* calcium bismuth sulfide CaBi6S9 (P-31m): ML-r²SCAN+rVV10 hydrostatic bulk modulus 37 GPa
* Ba2Sr2Zn2Ir7Rh7 (P2/m): ML-DFT-r2SCAN hydrostatic bulk modulus 137 GPa
* intermetallic MgZn2Ir3 (Cmmm): ML-DFT-r2SCAN hydrostatic bulk modulus 206 GPa
* copper plutonium fluoride CuPuF6 (C2/c): ML-DFT-r2SCAN hydrostatic bulk modulus 32 GPa
* TaCu2Sb2Mo3O12 (R3): ML-DFT-r2SCAN hydrostatic bulk modulus 87 GPa
* barium hafnium phosphide Ba2HfP2 (P6_3/mmc): ML-r²SCAN+rVV10 hydrostatic bulk modulus 45 GPa
* scandium palladium oxide Sc3PdO (P4_2/mmc): ML-DFT-r2SCAN hydrostatic bulk modulus 120 GPa
* CaPtPd4 (Cmcm): ML-DFT-r2SCAN hydrostatic bulk modulus 137 GPa